Surrogate-model predictions

SiC (F-43m), S migration by the vacancy mechanism, 3C, on Si's site, paired with a vacancy of Si, charge -2 / estimated DFT-r2SCAN / migration barrier: 4.89 eV
GaN (gallium(III) nitride), S<sub>N</sub>-Re<sub>Ga</sub> / ML-predicted DFT-HSE06 / association energy (energy released on pairing) for Re<sub>Ga</sub><sup>1-</sup> + S<sub>N</sub><sup>1+</sup> -> (Re<sub>Ga</sub>–S<sub>N</sub>)<sup>0</sup>: 0.99 eV
Pt (platinum), platinum-vacancy-assisted migration of platinum-site barium / estimated DFT-r2SCAN / migration barrier: 2.18 eV
InP (indium(III) phosphide), Nb<sub>In</sub>-La<sub>In</sub> / estimated DFT-HSE06 / association energy (energy released on pairing) for La<sub>In</sub><sup>0</sup> + Nb<sub>In</sub><sup>2+</sup> -> (La<sub>In</sub>–Nb<sub>In</sub>)<sup>2+</sup>: 0.1 eV
cubic Y2O3 (Ia-3), Mo on Y's site next to Sn on Y's site / ML-estimated DFT-HSE06 / association energy (energy released on pairing) for Mo<sub>Y</sub><sup>0</sup> + Sn<sub>Y</sub><sup>1-</sup> -> (Mo<sub>Y</sub>–Sn<sub>Y</sub>)<sup>1-</sup>: 0.39 eV
beta-gallia, Mo<sub>Ga</sub>-Cl<sub>O</sub> / ML-DFT-HSE06 / association energy (energy released on pairing) for neutral pair from neutral constituents: 0.02 eV
wurtzite ZnO (P63mc), Sr on Zn's site next to Sr on Zn's site / surrogate DFT-HSE06 / association energy (energy released on pairing) for E<sub>F</sub> at the VBM: -0.1 eV
hafnon (hafnium orthosilicate), Ni<sub>i</sub>-H<sub>i</sub> / ML-predicted DFT-HSE06 / association energy (energy released on pairing) for E<sub>F</sub> at the CBM: -0.24 eV
beta-trisilicon tetranitride, Sn<sub>Si</sub>-Sb<sub>Si</sub> / ML-estimated DFT-HSE06 (remark: shallow levels aren't counted) / charge-state transition level (1-/1+) referenced to the VBM: 3.41 eV
ZnTe (zinc telluride), migration of the cobalt interstitial, charge state +2 / estimated DFT-HSE06 / migration barrier: 0.49 eV
Si (elemental silicon), migration of the platinum interstitial, charge state +2 / ML-predicted DFT-r2SCAN / migration barrier: 0.8 eV
2H-tungsten disulphide, Se<sub>S</sub>-Hf<sub>W</sub> / estimated DFT-HSE06 / association energy (energy released on pairing) for Hf<sub>W</sub><sup>2-</sup> + Se<sub>S</sub><sup>0</sup> -> (Hf<sub>W</sub>–Se<sub>S</sub>)<sup>2-</sup>: -0.03 eV
zinc-blende Si<sub>0.5</sub>Ge<sub>0.5</sub> (F-43m), F<sub>i</sub>-Mg<sub>Ge</sub>, an ordered alloy / ML-estimated DFT-HSE06 / association energy (energy released on pairing) for Mg<sub>Ge</sub><sup>2-</sup> + F<sub>i</sub><sup>1+</sup> -> (Mg<sub>Ge</sub>–F<sub>i</sub>)<sup>1-</sup>: 1.49 eV
InGaZnO<sub>4</sub> (indium gallium zinc oxide) (P2/m), Zn<sub>i</sub>-Sb<sub>Zn</sub>, an ordered alloy / ML-DFT-HSE06 / association energy (energy released on pairing) for Sb<sub>Zn</sub><sup>3+</sup> + Zn<sub>i</sub><sup>2+</sup> -> (Sb<sub>Zn</sub>–Zn<sub>i</sub>)<sup>5+</sup>: -1.9 eV
AlN (aluminium nitride), N<sub>i</sub>-Mo<sub>Al</sub> / estimated DFT-HSE06 (remark: shallow levels aren't counted) / charge-state transition level (2-/1-) under the CBM: 1.09 eV
α-quartz germanium oxide, migration of the carbon interstitial, charge state +4 / ML-DFT-r2SCAN / migration barrier: 1.4 eV
sapphire (aluminium oxide), vanadium at an interstitial site neighboring gallium substituting for aluminum / ML-predicted DFT-HSE06 / association energy (energy released on pairing) for neutral pair from neutral constituents: 0.76 eV
cuprite dicopper oxide, migration of the aluminum interstitial, charge state +1 / surrogate DFT-HSE06 / migration barrier: 0.82 eV
cubic boron nitride, Fe<sub>i</sub>-B<sub>i</sub> / estimated DFT-HSE06 (remark: shallow levels aren't counted) / charge-state transition level (2+/3+) referenced to the VBM: 0.53 eV
diamond (carbon), S<sub>C</sub>-Pt<sub>C</sub> / ML-DFT-HSE06 (remark: shallow levels aren't counted) / charge-state transition level (1-/0) under the CBM: 1.14 eV
tetragonal strontium titanium oxide (I4/mcm), Co<sub>i</sub>-Ge<sub>Sr</sub> / ML-estimated DFT-HSE06 / association energy (energy released on pairing) for Ge<sub>Sr</sub><sup>2-</sup> + Co<sub>i</sub><sup>1+</sup> -> (Ge<sub>Sr</sub>–Co<sub>i</sub>)<sup>1-</sup>: 0.98 eV
ordered Hf<sub>0.5</sub>Zr<sub>0.5</sub>O<sub>2</sub> (Pc), Ca<sub>Zr</sub>-Ca<sub>Zr</sub>, an ordered alloy / ML-estimated DFT-HSE06 / association energy (energy released on pairing) for E<sub>F</sub> at midgap: -0.62 eV
ZnSe (F-43m), Sn migration by the interstitial mechanism, zinc-blende, charge +1 / ML-predicted DFT-HSE06 / migration barrier: 0.79 eV
Ge (germanium), In<sub>Ge</sub>-Cl<sub>Ge</sub> / estimated DFT-HSE06 / association energy (energy released on pairing) for Cl<sub>Ge</sub><sup>3+</sup> + In<sub>Ge</sub><sup>1-</sup> -> (Cl<sub>Ge</sub>–In<sub>Ge</sub>)<sup>2+</sup>: 1.64 eV